an ML model of a dielectric-dependent hybrid + spin-orbit coupling predicts that BaZrO3/YScO3, strained to BaTiO3 (001) (remark: this method failed a lab check) has a band offset VBM(BaZrO3) − VBM(YScO3) of -0.4 eV.
ML-r2SCAN meta-GGA predicts that Na2SiC in R-3m has a room-temperature resistivity of 14 μΩ-cm.
ML-r2SCAN meta-GGA gives the CCu2(111) surface in Pnnm, #58 a vacuum work function of 4.9 eV.
ML-r²SCAN+rVV10 gives LaPrSc2Te8Tl4 in P4/mmm, #123 a hole eff. mass of 0.26 mₑ.
ML-r²SCAN+rVV10 predicts that amorphous In40Ag36Sn24 oxide (remark: a learned potential made the glass) has a Young's modulus (Y) of 91 GPa.
ML-HSE06 hybrid DFT predicts that Cl8HfMo3S7 in P21/m, #11 has an estimated bandgap of 2.8 eV.
ML-r2SCAN meta-GGA predicts that non-crystalline Si0.73Y0.23Ti0.04O0.982N0.602 (remark: a learned potential made the glass) has an estimated gap with tail states of 2.6 eV.
ML-r2SCAN meta-GGA gives Ir3Y on top of a-HfSiO4, with 2 interfacial O atoms per nm² (remark: a learned potential made the glass; this method failed a lab check) a metal gate effective work function of 4.4 eV.
ML-r²SCAN+rVV10 gives Ge3S8Sc18 in P-3, #147 an estimated bandgap of 0.0 eV.
ML-r²SCAN+rVV10 gives the single-layer BiOI/Ag (111) interface an energy per unit area to separate the interface into unrelaxed slabs of 0.5 J/m².
ML-r²SCAN+rVV10 with HSE06 band edges gives CoAl (110) in contact with Y2O3 (110) an electron injection barrier of 2.3 eV.
ML-r²SCAN+rVV10 predicts that the Rb3Sb2Sm(100) surface in Ia-3, #206 (from the bulk band edges) (remark: 4f levels left out) has an ionization potential of 2.6 eV.
ML-r²SCAN+rVV10 with HSE06 band edges gives a Nb5Se4 (110) [I4/m] contact on Ca4P2O (001) [I4/mmm] (remark: this method failed a lab check) an electron injection barrier of 0.9 eV.
ML-r²SCAN+rVV10 predicts that AgLaTe4Zn2 in P3, #143 has a B0 of 47 GPa.
ML-r²SCAN with HSE06 band edges predicts that a Zr dopant on a Sc site (ZrSc) in Mo2O8RbSc in P-3m1, #164 (in the growth that favours it most) (remark: further charges may be stable) has a defect formation energy with EF halfway between the VBM and CBM of -0.8 eV.
ML-r²SCAN+rVV10 predicts that a MgGeN2 (120) [Pna21]/ZnO (10-10) [P63mc] stack (remark: this method failed a lab check) has an interface separation energy of 3.1 J/m².